Machine-learning estimates, not calculations

crystal & method & remark & W$_{sep}$ [J/m^2] \\
\hline
rhombohedral TlBiS$_{2}$(0001)/hexagonal LaSeF(0001) junction & estimated r2SCAN+rVV10 & - & 1.1 \\
tetragonal AgTcO$_{4}$(001)/tetragonal CaO$_{2}$(001) junction & estimated r2SCAN+rVV10 & - & 0.5 \\
cubic Pd$_{3}$Sn(100)/hexagonal Mg(0001) junction & estimated r2SCAN+rVV10 & - & 3.4 \\
P4/mmm FePt(100) on Fm-3m Tl2PtCl6(100) & estimated r2SCAN+rVV10 & this method failed a lab check: work of separation & 0.8 \\
tetragonal CoSn$_{2}$(101)/orthorhombic TiGe$_{2}$(111) junction & estimated r2SCAN+rVV10 & - & 1.8 \\
hexagonal Ti$_{2}$GaC(0001)/cubic GaN(110) junction & estimated r2SCAN+rVV10 & this method failed a lab check: work of separation & 3.6 \\
P-4m2 Ga2AsP(001) [zincblende (100)] on I4/mmm Ba2HfS4(001) & estimated r2SCAN+rVV10 & - & 0.6 \\
orthorhombic Nb$_{3}$B$_{4}$(101)/tetragonal Zr$_{2}$Si(101) junction & estimated r2SCAN+rVV10 & - & 3.7 \\
cubic CoSi(110)/tetragonal Mo$_{5}$Ge$_{3}$(110) junction & estimated r2SCAN+rVV10 & - & 3.5 \\
hexagonal Co(10$\bar{1}$0)/trigonal SrZn$_{2}$P$_{2}$(0001) junction & estimated r2SCAN+rVV10 & this method failed a lab check: work of separation & 2.1 \\
ReO3-type ScF$_{3}$(110)/trigonal La$_{2}$O$_{3}$(0001) junction & estimated r2SCAN+rVV10 & - & 1.2 \\
cubic Ir(111)/orthorhombic Nb$_{2}$C(201) junction & estimated r2SCAN+rVV10 & - & 4.9 \\
monoclinic Ta$_{2}$Te$_{3}$(20$\bar{1}$)/cubic BeS(100) junction & estimated r2SCAN+rVV10 & this method failed a lab check: work of separation & 0.3 \\
I4/m Nb5Te4(100) on I-4 Ti3Ge(110) & estimated r2SCAN+rVV10 & - & 1.3 \\
orthorhombic HfGeTe$_{4}$(010)/rhombohedral Bi$_{2}$Se$_{3}$(0001) junction & estimated r2SCAN+rVV10 & - & 0.2 \\
CaCu5-type ThIr$_{5}$(11$\bar{2}$1)/hexagonal Nb$_{3}$Se$_{4}$(10$\bar{1}$0) junction & estimated r2SCAN+rVV10 & - & 2.3 \\